Estimates for ideal, clean interfaces

pyrite-type PdAs2(110)/δ-UO3(110) was studied in ML-predicted r2SCAN+rVV10 (remark: this method failed a lab check: work of separation), where its work of separation W_sep equals 1 J m-2.

CsCl-type TbZn(100)/tetragonal Cr5B3(001) was studied in ML-predicted r2SCAN+rVV10, where its work of separation W_sep equals 4.31 J m-2.

Within ML-predicted r2SCAN+rVV10, tetragonal BiOBr(001)/kesterite Cu2ZnSnS4(100) is found to have a work of separation W_sep of 0.21 J m-2.

cubic LuRh2(111)/cubic LaZn(110) was studied in ML-predicted r2SCAN+rVV10, where its work of separation W_sep equals 3.51 J m-2.

Im-3m Ta(110) on I-42d CdSnP2(110) was studied in ML-predicted r2SCAN+rVV10 (remark: this method failed a lab check: work of separation), where its work of separation W_sep equals 3.11 J m-2.

Pm-3m NdZn(110) on P-3m1 TiTe2(0001) was studied in ML-predicted r2SCAN+rVV10, where its work of separation W_sep equals 1.42 J m-2.

cubic LiZn(111)/cubic NbC(100) was studied in ML-predicted r2SCAN+rVV10, where its work of separation W_sep equals 1.53 J m-2.

P42/ncm AuI(001) on I4/mcm Ba3TiS5(001) was studied in ML-predicted r2SCAN+rVV10, where its work of separation W_sep equals 0.39 J m-2.

Within ML-predicted r2SCAN+rVV10, Pbcn MgTe2O5(010) on R-3m RbErS2(0001) is found to have a work of separation W_sep of 0.37 J m-2.

Within ML-predicted r2SCAN+rVV10, a film of Pt3Sn(111) on rutile-structured GeO2(101) (remark: this method failed a lab check: a work of adhesion's change between two substrates) is found to have a work of separation W_sep of 1.37 J m-2.

Fm-3m Pd(111) on P3221 SiO2(01-11) was studied in ML-predicted r2SCAN+rVV10 (remark: this method failed a lab check: work of separation), where its work of separation W_sep equals 1.58 J m-2.

Within ML-predicted r2SCAN+rVV10, MAX-phase V2GaC(0001)/rhombohedral InF3(10-14) (remark: this method failed a lab check: work of separation) is found to have a work of separation W_sep of 2.81 J m-2.